# Predictions of a model fitted to DFT for known or invented materials

Ca3BiN(100)/Zn2V2O7(110), lattice match 2 was studied in ML-r2SCAN+rVV10 with HSE06 band edges, where its valence band offset of Ca3BiN with respect to Zn2V2O7 equals 3.4 eV.

rhombohedral Cr(HF2)3 (No. 148) was studied in ML-r2SCAN+U (remark: without LO-TO splitting), where its ω_max(Γ) equals 2971 cm⁻¹.

Within ML-r2SCAN+U, Ca4MgNb2V4Mo2O20 (Fm-3m) is found to have a formation energy from the elements of -2.8 eV atom⁻¹.

Er/AlN(0001) was studied in ML-r2SCAN meta-GGA, where its interfacial energy σ equals 0.0 J m-2.

Hf2Ga3 on GaN(000-1) was studied in ML-r2SCAN with HSE06 band edges (remark: this method failed a lab check), where its electron barrier height equals 1.1 eV.

The (11-21) surface of Ca2MgZn3P4 (P-3m1) was studied in an ML model of the study of adsorption in HSE06 (starting from r2SCAN's structures), where its ΔE_ads(CO) at the HSE06 level equals -0.4 eV.

Within ML-r2SCAN+rVV10, Au(111) on HfSi(210) (FeB structure) (remark: this method failed a lab check) is found to have a separation work of 2.6 J m-2.

The (001) surface of Mg3Se2 (P-421m) was studied in ML-RPBE, where its RPBE ΔE_ads(*N) equals -0.2 eV.

Within ML-r2SCAN meta-GGA, triclinic SrMg3ZrScN5 (No. 2) is found to have a formation energy from the elements of -1.3 eV atom⁻¹.

a-Ga5Ge13Se29Te53 was studied in ML-r2SCAN+D3 (remark: a learned potential made the glass), where its predicted band gap (tail states excluded) equals 1.1 eV.

triclinic C19H11N3 (No. 2) was studied in ML-HSE06 hybrid DFT, where its formation energy from the elements equals 0.1 eV atom⁻¹.

InBO3(10-11) with a TbMg(110) overlayer was studied in ML-r2SCAN+rVV10 with HSE06 band edges (remark: this method failed a lab check; 4f levels left out), where its electron barrier height equals 0.3 eV.